Within ML-r²SCAN, Sr₂AgPdZn (P4/nmm) is found to have an interband ε2 (0.5 eV) of 61.
Within ML-r²SCAN, TbRuGa (Pnma) is found to have an interband ε2 (1.5 eV) of 27.3.